Cs9Li6Bi3Pd2Se3S10 (I-4) by ML-DFT-r2SCAN -> ε<sub>∞</sub> (r2SCAN) 5.53
Li<sub>4</sub>BSe<sub>6</sub> (P-1) by ML-DFT-HSE06 -> ε<sub>∞</sub> 5.30
CdSn<sub>4</sub>Se<sub>5</sub> (P3m1) by ML-DFT-HSE06 -> ε<sub>∞</sub> 14.7
Ca<sub>8</sub>Nb<sub>7</sub>NO<sub>28</sub> (Cm) by ML-DFT-HSE06 -> ε<sub>∞</sub> 3.26
BaB<sub>2</sub>Se<sub>6</sub> (Cmce) by ML-r2SCAN and r2SCAN+rVV10 -> ε<sub>∞</sub> 5.69
TiV2O4 (Fd-3m) by ML-DFT-HSE06 -> ε<sub>∞</sub> 5.78
AuGaF<sub>6</sub> (R-3) by ML-DFT-HSE06 -> ε<sub>∞</sub> 2.80
Cs3Sb4Pt2S9 (Pbcn) by ML-DFT-HSE06 -> ε<sub>∞</sub> 6.19
C13H21NaO4 (P1) by ML-DFT-HSE06 -> ε<sub>∞</sub> 2.37
Ca2BiCrO6 (P21/m) by ML-DFT-HSE06 -> ε<sub>∞</sub> 4.81
FeSbTe (P2<sub>1</sub>/c) by ML-DFT-r2SCAN -> ε<sub>∞</sub> (r2SCAN) 24.8
CaAg<sub>2</sub>HfO<sub>4</sub> (P4<sub>2</sub>/nnm) by ML-DFT-r2SCAN -> ε<sub>∞</sub> 4.59
La3TiO6 (P-1) by ML-DFT-HSE06 -> ε<sub>∞</sub> 4.11
Sm<sub>6</sub>CrO<sub>12</sub> (R-3) by ML-DFT-r2SCAN -> ε<sub>∞</sub> (r2SCAN) 5.83
MgBe<sub>3</sub>Se<sub>4</sub> (I-42m) by ML-DFT-r2SCAN -> ε<sub>∞</sub> 5.29
Ba<sub>2</sub>Te<sub>5</sub> (P2<sub>1</sub>/c) by ML-DFT-r2SCAN -> ε<sub>∞</sub> (r2SCAN) 11.2